Approximate values: calculated results with some random noise added.

The value we adopt for the approximate r2SCAN with HSE06 band edges Φ_Bn of the Tl/CdSe(000-1) interface (remark: this method failed a lab check: a barrier's change between two contacts on one III–V crystal; this method failed a lab check: a barrier's change between two nitrides or other such compounds on Si or Ge) is about -0.04 eV.
In approximate r2SCAN with HSE06 band edges, the Φ_Bn associated with the VRh/Si(001) interface (remark: this method failed its lab check) is 0.4 eV.
The approximate r2SCAN+rVV10 with HSE06 band edges functional places the Φ_Bn for a Rh(001) coating on lithium niobate-type LiTaO₃(10−10) at about 1.9 eV.
Based on approximate r2SCAN+rVV10 with HSE06 band edges, the Φ_Bn for the Ag(100)/1L-PtSe₂ junction (remark: this method failed a lab check: a barrier's change between two contacts, against spectra) is estimated at about 0.87 eV.
If you need the Φ_Bn for the Pt₂B(0001)/Cu₂CdSnTe₄(101) interface (remark: this method failed a lab check: a barrier's change between two metals on one substrate), approximate r2SCAN+rVV10 with HSE06 band edges gives about -0.35 eV.
Approximate r2SCAN with hybrid band edges band offset CBM(insulator) − CBM(semiconductor) for amorphous Be0.9Mg0.1O1 on GaN (remark: a learned potential made the glass; this method failed a lab check: barrier for electrons): 3.28 eV.
Applied to ScAu on 4H-SiC(000-1) (remark: this method failed its lab check), approximate r2SCAN with HSE06 band edges gives the Φ_Bn as about 1.5 eV.
Within approximate r2SCAN+rVV10 with HSE06 band edges, the Φ_Bn for the CoSi(110)/cubic ZnS(110) interface (remark: this method failed a lab check: a barrier's change between two metals on one substrate) comes to about 1.15 eV.
The approximate r2SCAN+rVV10 with HSE06 band edges number for the Φ_Bn of the Ta₃S₂(010)/Sr₃V₂O₈(01-12) interface (remark: this method failed a lab check: a barrier's change between two metals on one substrate) is 1.8 eV.
As for the a-P₀.₈Ta₀.₂O₂.₅–4H-SiC interface (remark: a learned potential made the glass; this method failed a lab check: barrier for electrons), the band offset CBM(insulator) − CBM(semiconductor) with approximate r2SCAN with hybrid band edges comes out at about 2.6 eV.
Turning to the a-B₂O₃–Si interface (remark: a learned potential made the glass; this method failed its lab check), the approximate r2SCAN with hybrid band edges band offset CBM(insulator) − CBM(semiconductor) amounts to 3.7 eV.
If approximate r2SCAN+rVV10 with HSE06 band edges is used for the Mo₃Ga(110)/RhF₃(10-14) interface (remark: this method failed a lab check: a barrier's change between two metals on one substrate), the resulting Φ_Bn is about 1.6 eV.
Here the Φ_Bn for the Mo₃Si(111)/InGaO₃(0001) interface (remark: this method failed a lab check: a barrier's change between two metals on one substrate) is given by approximate r2SCAN+rVV10 with HSE06 band edges as 0.1 eV.
Question: For a Pd(111) coating on rutile-type SnO₂(101), what is the Φ_Bn in approximate r2SCAN+rVV10 with HSE06 band edges? Answer: 0.04 eV.
The approximate r2SCAN with HSE06 band edges Φ_Bn for the MgAu/GaN(10-10) interface (remark: this method failed its lab check) is about 0.99 eV.
The approximate r2SCAN with HSE06 band edges prediction for the Φ_Bn of Ni2In3 on Si(111) (remark: this method failed its lab check) is 0.50 eV.
